These calculated values have been blurred a little, so none is exact

compound & symmetry & system & theory & remark & result \\
\hline
silicon & - & nearest-neighbor pair of an extra, interstitial fluorine atom and a Zn_Si substitution & approximate HSE06 & - & 0/-1 level relative to the VBM 0.47 eV \\
HfZrO4 & Pc & Sr on the Hf sublattice next to Sr on the Hf sublattice, an ordered alloy & approximate HSE06 & the host may rearrange around Sr_Hf–Sr_Hf(+1); a lower state of Sr_Hf–Sr_Hf(+1) may be missing; the host may rearrange around Sr_Hf(+2) & equilibrium binding energy at the host's own trapped hole's level 0.09 eV \\
InP & - & Li atom at an interstitial site, q = +1, zinc-blende & approximate r2SCAN & - & long-range migration barrier (in all three dimensions) 0.06 eV \\
beta-Ga2O3 & C2/m & N on O's site next to a vacancy of Ga & approximate HSE06 & N_O–v_Ga can rearrange into a lower defect; v_Ga(+1) can rearrange into a lower defect; the host may rearrange around v_Ga(+1); v_Ga can rearrange into a lower defect & binding energy of the +3 complex 5.86 eV \\
α-quartz SiO2 & - & Ga at a Si site next to N on the O site & approximate HSE06 & - & binding energy (positive if they attract) (Fermi level at mid-gap) 0.06 eV \\
wurtzite AlN & P63mc & complex of Ge at an Al site and substitutional Li on the Al sublattice & approximate HSE06 & - & binding energy (attraction positive) for Ge_Al(+1) + Li_Al(-1) → Ge_Al–Li_Al(0) 0.61 eV \\
anatase TiO2 & - & Y_Ti-Y_Ti complex & approximate HSE06 & the host may rearrange around Y_Ti–Y_Ti(+2); the host may rearrange around Y_Ti(+1) & charge-conserving binding energy for Y_Ti(+1) + Y_Ti(+1) → Y_Ti–Y_Ti(+2) 0.16 eV \\
monoclinic HfO2 & - & complex of titanium on the hafnium site and a nitrogen atom at an interstitial site & approximate HSE06 & Ti_Hf–N_i can rearrange into a lower defect; N_i can rearrange into a lower defect & binding energy in the neutral charge state 0.34 eV \\
zircon (ZrSiO4) & - & interstitial H immediately neighbouring substitutional Y on the Zr site & approximate HSE06 & - & binding energy (positive if they attract) (Fermi level at the host's own trapped electron's level) -0.24 eV \\
4H-SiC & - & B_C substitutional defect and Be substituting for Si side by side & approximate HSE06 & B_C–Be_Si can rearrange into a lower defect & binding energy (positive if they attract) (Fermi level at mid-gap) 0.23 eV \\
cubic Y2O3 & Ia-3 & nearest-neighbour configuration of an empty Y lattice site and Al on the Y sublattice & approximate HSE06 & the host may rearrange around Al_Y–v_Y(-1) & position of the -1/-3 level above the VBM 2.89 eV \\
BAs & - & substitutional Mg on the B sublattice diffusing with a B vacancy in the -4 charge state, zinc-blende & approximate HSE06 & The guest and the vacancy have formal charges of one sign, so they may repel, and be kept together only by the definition; The r2SCAN search in 216 sites also met a path whose top is at only about 3.3 eV; The program warned of excitonic_instability at the lowest form or on the highest hop, so an electronic state may not be the lowest; At the highest saddle the closed shell isn't the lowest electronic state; In r2SCAN a state with 2 unpaired electrons is lower at the lowest form or the saddle, and no path was calculated in it & migration enthalpy (in all three dimensions) 3.77 eV \\
MgO & Fm-3m & Ga migration by the interstitial mechanism, rock-salt, charge +3 & approximate HSE06 & - & kinetic barrier to long-range diffusion (in all three dimensions) 0.8 eV \\
monoclinic ZrO2 & - & Fe atom at an interstitial site carrying total charge 0, unpaired electrons: 2 & approximate r2SCAN & - & energy barrier for diffusion (excluding formation) (within the (1 0 0) plane) 2.13 eV \\
InGaZnO4 & P2/m & hafnium replacing an indium atom paired with a vacancy on the oxygen site, an ordered alloy & approximate HSE06 & - & E_C − ε(+3/+1) 0.65 eV \\
hexagonal La2O3 & - & complex of F substituting for O and a missing O atom & approximate HSE06 & - & transition level above valence band (+3/+2) 3.17 eV \\
bulk hexagonal BN & - & complex of substitutional Be on the B sublattice and an O atom occupying a N site & approximate HSE06 & - & binding energy evaluated at the conduction band's bottom 1.34 eV \\
α-Al2O3 & R-3c & Ge_Al-Hf_Al pair & approximate HSE06 & some electrons of Ge_Al–Hf_Al(-4) may be the host's own; Ge_Al–Hf_Al(-4) may not be converged; the host may rearrange around Ge_Al–Hf_Al(-4); some electrons of Ge_Al(-3) may be the host's own & binding energy (attraction positive) for Ge_Al(-3) + Hf_Al(-1) → Ge_Al–Hf_Al(-4) 1.14 eV \\
Ge-I & - & B on the Ge sublattice immediately neighbouring S substituting for Ge & approximate HSE06 & - & association energy for B_Ge(-1) + S_Ge(+1) → B_Ge–S_Ge(0) 0.18 eV \\